Estimated by a model fitted to DFT

baddeleyite-type HfO2, defect pair of an interstitial fluorine atom and a selenium substitutional on oxygen; estimated HSE06; binding energy (positive if they attract) (Se_O(+4) + F_i(+1) → Se_O–F_i(+5)): 2.52 eV